# Learned estimates of DFT results (not simulated directly)

Compound  Symmetry  Case  Functional  Remark  Result
single-layer PtS2 supported on NbS2  -  -  ML-r²SCAN+rVV10 with HSE06 band edges  this method failed a lab check  n-type SBH 1.78 eV
tetragonal Sr2La2ThZn4P  #139  (110) facet  ML-r²SCAN+rVV10  -  work function 3.00 eV